Surrogate-model predictions

α-quartz SiO2 (space group P3_221, no. 154), S_{O}–F_{i} pair | ML-estimated HSE | Eb (isolated defects minus complex) for neutral pair from neutral constituents: 1.96 eV
WS2 (space group P63/mmc), In migration by the interstitial mechanism, bulk 2H, charge +1 | ML-estimated HSE | migration barrier: 1.39 eV
CuAu-type In0.5Ga0.5As, P_{As}–C_{i} pair, ordered alloy | surrogate HSE | Eb (isolated defects minus complex) for (P_{As}–C_{i})^{0} formed from P_{As}^{0} + C_{i}^{0}: 0.56 eV
wurtzite BeO (space group P6_3mc, no. 186), C_{O}–W_{Be} pair | surrogate HSE | Eb (isolated defects minus complex) for (C_{O}–W_{Be})^{2+} formed from C_{O}^{0} + W_{Be}^{2+}: 2.99 eV
wurtzite GaN (space group P63mc), Cl on N's site next to Re on Ga's site | estimated HSE | Eb (isolated defects minus complex) for (Cl_{N}–Re_{Ga})^{0} formed from Cl_{N}^{0} + Re_{Ga}^{0}: 1.6 eV
rutile TiO2, Sb_{Ti}–Cu_{i} pair | estimated HSE (remark: shallow levels aren't counted) | donor level (0/+) above Ev: 3.1 eV
monoclinic ZrO2 (space group P2_1/c, no. 14), C_{O}–Na_{i} pair | ML-estimated HSE (remark: shallow levels aren't counted) | transition level (5+/7+) above Ev: 2.29 eV
ZrSiO4 (space group I41/amd), Cl migration by the vacancy mechanism, zircon-type, on O's site, paired with a vacancy of O, charge +1 | ML-estimated r²SCAN | migration barrier: 4.16 eV
monoclinic HfO2, Br_{O}–Li_{Hf} pair | ML-HSE | Eb (isolated defects minus complex) for (Br_{O}–Li_{Hf})^{2-} formed from Br_{O}^{+} + Li_{Hf}^{3-}: 2.27 eV
β-Ga2O3 (space group C2/m, no. 12), Ca_{Ga}–Te_{O} pair | ML-predicted HSE | Eb (isolated defects minus complex) for (Ca_{Ga}–Te_{O})^{-} formed from Ca_{Ga}^{-} + Te_{O}^{0}: 0.06 eV
diamond cubic Si (space group Fd-3m, no. 227), H_{i}–Ni_{i} pair | estimated HSE (remark: shallow levels aren't counted) | transition level (-/+) above Ev: 0.63 eV
theta-Al2O3, C_{O}–C_{O} pair | ML-predicted HSE (remark: shallow levels aren't counted) | acceptor level (-/0) above Ev: 4.45 eV